Nb(110)/Zr-ended SrZrO3(010) (orthorhombic perovskite type) interface / ML-r²SCAN+rVV10 (remark: this method failed a lab check) / separation work 1.81 J/m2
Pnma SrGd2O4(001) on P3121 GeO2(10-11) / ML-r²SCAN+rVV10 with HSE06 band edges (remark: 4f levels left out) / valence band offset (film relative to the substrate) 2.14 eV
Sm4MgRh (space group F-43m, no. 216) / ML-DFT-r2SCAN / enthalpy of formation -0.40 eV per atom
a-Y2O3-SiO2-SrO (27.4 mol% Y2O3 and 26.8 mol% SrO, balance SiO2) / ML-DFT-HSE06 (remark: a learned potential made the glass) / predicted bandgap with tail states 5.35 eV